Estimates, from a fitted model

For each compound: ML-estimated zero-frequency dielectric constant; ML-estimated polycrystalline bulk modulus [gigapascals]; ML-estimated highest Raman-active frequency [cm-1]
MgYFeO$_{4}$: 15 160 691
Sc$_{3}$InO$_{6}$: 14 180 674
Ce2La1.41Nd0.59O7: 25 140 609
Re2C6SO6: 5.4 20 1982
Ba2CaGe2O7: 10 80 833
GdLuO$_{3}$: 23 150 625
BiNbCu$_{0.007}$V$_{0.003}$Cr$_{0.003}$O$_{4.022}$: 50 90 899
Li$_{3}$Mn$_{3}$BiOF$_{10}$: 12 69 601
Zn$_{4}$La$_{6}$O$_{13}$: 27 120 619
ZnAl1.7Ga0.3O4: 9 210 767
YVTe$_{4}$: 16 35 269
ErZnO$_{3}$: 15 160 653
Al4CdO8Sr: 9 110 912
Ba$_{2}$Y$_{2}$Mn$_{3.97}$Co$_{0.03}$O$_{11.08}$ (#65): 22 130 665
SrBr$_{2}$O$_{6}$: 6.9 32 827
Ba$_{1.5}$Sr$_{0.5}$YNbCe$_{0.016}$O$_{6.032}$: 40 140 810
AgBaVO$_{4}$ (#63): 13 63 869
FeAgOTe: 16 59 511
Ba$_{2}$HoTa$_{0.08}$Nb$_{0.92}$Ce$_{0.018}$O$_{6.036}$: 39 150 813
BaMgO$_{2}$: 15 90 598
Gd$_{3}$Ga$_{4.08}$Al$_{0.92}$O$_{12}$: 14 170 781
Ba$_{0.7}$Sr$_{0.3}$MnO$_{3}$: 33 110 661
BaLi2Sb2O7: 14 90 779
Lu$_{3}$Te$_{2}$Rb$_{3}$O$_{12}$: 12 110 768